Q: What does ML-DD-RSH-CAM give for europium on the lanthanum site (Eu$_\text{La}$) in LaAlO$_{3}$ (space group Cmcm, #63) (remark: further charges may be stable)?
A: The (-1/0) defect level above the top of the valence band is 4.8 eV.

Q: What does ML-r2SCAN with HSE06 band edges give for a magnesium antisite on the scandium site (Mg$_\text{Sc}$) in Mg$_{3}$Sc$_{14}$O$_{24}$ (space group Cm, #8) (remark: further charges may be stable)?
A: The (-1/0) defect level above the top of the valence band is 1.1 eV.

Q: What does ML-r2SCAN with HSE06 band edges give for platinum on the selenium site (Pt$_\text{Se}$) in Zr$_{2}$N$_{2}$Se (space group P6$_{3}$/mmc, #194) (remark: further charges may be stable)?
A: The (-1/0) defect level above the top of the valence band is 0.9 eV.

Q: What does ML-r2SCAN with HSE06 band edges give for carbon on the phosphorus site (C$_\text{P}$) in Cd$_{2}$Si$_{2}$AsP$_{3}$ (space group C2, #5) (remark: further charges may be stable)?
A: The (-1/0) defect level above the top of the valence band is 0.0 eV.